Estimates, from a fitted model

Columns: ML-estimated heat of formation [eV/atom]; ML-estimated coefficient of linear thermal expansion [10⁻⁶ K⁻¹]
CaCsPO4, -3.0 17.7
Sn11Sb5, -0.06 17.8
InRu, -0.06 10.7
GdZn11, -0.24 19.4
LiErSe2, -1.9 17.5
ZrSb2O7, -2.2 3.6
Dy3InFeS7, -1.7 10.4
SmTe5, -0.70 15.8
H3As, 0.13 29.0
C2/c Hg3BrO, -0.39 25.0
Cu2Sn (Pnma, no. 62), -0.05 19.4
Ni2GaFe, -0.26 14.1
Tb0.2Nd1.8SeO2, -3.5 10.2
(OH4)2ZnCl6, -1.0 32.2
Cr2Si2Te7, -0.29 12.0
WCl4, -0.9 21.8
Li2Zn3H4N4, -0.43 14.2
CuGeS2, -0.41 9.5
NbH, -0.23 8.5
HfAlZn2, -0.40 13.1
La5Cl8, -2.3 21.1
LuS3Rh, -1.4 9.7
Ti0.1Hf0.9C0.97, -1.1 7.4
LiLaF4, -4.1 13.8